Ba1 Mn1 O4 Sr1 [I4mm, tetragonal] | ML-r²SCAN+U | shear modulus: 69 GPa
O2 Si1 [Fdd2, orthorhombic], O–Si antisite pair, charge: 0 | ML-r2SCAN meta-GGA | antisite pair formation energy (nearby sites): 11.45 eV
Bi8 Mg3 Y4 [I-42m, tetragonal] | ML-r2SCAN meta-GGA | shear modulus: 26.2 GPa
In2 S4 Zn1 [Pnma, orthorhombic], S antisite on the Zn site | ML-r²SCAN with HSE06 band edges (remark: further charges may be stable) | ε(0/−1) − E_v: 1.73 eV
Cu1 Hf1 In1 N1 Se2 [Cmcm, orthorhombic] | ML-HSE06 hybrid DFT | predicted E_gap: 0.00 eV
Ir1 Sn1 [Pm-3m, cubic], (110) facet | ML-r2SCAN meta-GGA | r²SCAN adsorption energy of Cl: -0.76 eV
Ag3H13C20N12O9 [P1, triclinic] | ML-r²SCAN+rVV10 | electron effective mass: 6.7 m_e
TiAl3/CdZnTe2(001) | ML-r2SCAN meta-GGA | areal energy density of the interface: 0.97 J/m²
Ni1 S3 Sn1 Ti1 [P2_1/m, monoclinic] | ML-r²SCAN and r²SCAN+rVV10 | ε_s: 46.3
amorphous 62.6Nb2O5-26.1ZrO2-8.7Sc2O3-2.6Y2O3 (mol%) | ML-r2SCAN meta-GGA (remark: a learned potential made the glass) | static dielectric constant: 22.9
Cd1 Fe1 Mn2 Te4 [I-42m, tetragonal], calculated at 300 K | ML-r²SCAN+rVV10 | isotopically pure lattice thermal conductivity: 3.7 W/(m·K)
cubic NiAl(111)/perovskite GdGaO3(110) interface | ML-r²SCAN+rVV10 with HSE06 band edges (remark: this method failed a lab check; 4f levels left out) | n-type SBH: 2.05 eV
Cu2 Gd2 Tl1 [Cmmm, orthorhombic], (131) facet | ML-RPBE | DFT (RPBE) adsorption energy for O*: -2.17 eV
amorphous Si0.63Mg0.22La0.15O0.888N0.544 | ML-r2SCAN meta-GGA (remark: a learned potential made the glass) | per-atom formation energy: -2.31 eV atom⁻¹
amorphous Mn60Si40 oxide | an ML model of a learned potential | density ρ: 3.17 g/cm^3
Nb17 O18 Sr1 [Pmmm, orthorhombic], (001) facet | an ML model of the study of adsorption in HSE06 (starting from r²SCAN's structures) | HSE06 ΔE_ads(H): -0.89 eV
amorphous Se76Ge19Sn5 oxide | ML-r²SCAN+rVV10 (remark: a learned potential made the glass) | density ρ: 4.22 g/cm^3
Na4 Nb2 O7 [C2/m, monoclinic] | ML-r2SCAN meta-GGA | electron effective mass: 2.17 m_e
interface of BaHf0.75Ti0.25O3 with BaSnO3 on BaSnO3(001) | an ML model of a dielectric-dependent hybrid+SOC (remark: this method failed a lab check) | conduction-band edge of BaSnO3 above that of BaHf0.75Ti0.25O3: -1.68 eV
Ba1 Se1 [Fm-3m, cubic], Li in an interstitial position, under the most favorable growth conditions for the defect | ML-r²SCAN+rVV10 with HSE06 band edges (remark: further charges may be stable) | formation energy (E_F = E_g/2): -0.64 eV
Mo on AlN(0001) | ML-r²SCAN with HSE06 band edges (remark: this method failed a lab check) | n-type SBH: 2.78 eV
BaGeO3 [C2/c], Sb on Ge's site | ML-r²SCAN with HSE06 band edges (remark: further charges may be stable) | ε(0/−1) − E_v: 3.42 eV
Zr2N4O11F6 [P-43m], (221) surface | ML-r²SCAN+rVV10 | ionization potential (IP): 8.72 eV
Cu2 O4 Ra1 [Cm, monoclinic] | ML-HSE06 hybrid DFT | predicted E_gap: 2.38 eV
orthorhombic ZrGe2(010)/tetragonal CdSnAs2(110) junction | ML-r²SCAN+rVV10 (remark: this method failed a lab check) | interfacial work of separation: 1.69 J/m²
Ba3 Ru4 [P-4m2, tetragonal] | ML-r2SCAN meta-GGA | resistivity ρ at 300 K: 102 μΩ cm
TiSi2(001) (Fddd)/perovskite YScO3(110) interface | ML-r²SCAN+rVV10 with HSE06 band edges (remark: this method failed a lab check) | n-type SBH: 2.39 eV
Nd17 O48 Sc15 [P-1, triclinic] | ML-r2SCAN meta-GGA (remark: without LO-TO splitting) | highest phonon wavenumber at q = 0 (without LO–TO splitting): 689 cm-1
Ga2 Te5 [Cmc2_1, orthorhombic] | ML-r²SCAN+rVV10 | incompressibility: 21.4 GPa
Nb1 Pd1 Pt2 [P4/mmm, tetragonal], (100) facet | ML-r2SCAN meta-GGA | surface energy σ: 1.96 J/m²
Cu4As3 [Cmce], (001) surface | ML-r2SCAN meta-GGA | WF: 4.91 eV
Bi1 Sc6 Sn2 Te3 [C2/m, monoclinic] | ML-r²SCAN+rVV10 | plasma frequency: 2.93 eV